Machine-learning estimates, not calculations

ML-HSE06 run on 4H-SiC, F_C-Na_i pair (remark: shallow levels aren't counted) finished: +4/+3 charge-state transition energy above the VBM = 0.34 eV